Estimates for ideal, clean interfaces

Within ML-predicted r2SCAN+rVV10, NiSi2(111) on top of NbIr3(100) is found to have a W_sep of 4.56 J/m².